Machine-learning estimates, not calculations

Task: estimate the estimated HSE06 hybrid DFT result for a defect pair of a vacancy on the Hf sublattice and Ba substituting for Hf in monoclinic hafnium oxide.
Answer: E_bind for Ba_Hf²⁻ + V_Hf²⁻ -> (Ba_Hf-V_Hf)⁴⁻ (positive means attraction) 1.51 eV

Q: What does surrogate HSE06 hybrid DFT give for C on Zr's site next to interstitial F in monoclinic ZrO2 (P21/c)?
A: The E_bind for C_Zr²⁺ + F_i⁺ -> (C_Zr-F_i)³⁺ (positive means attraction) is 1.06 eV.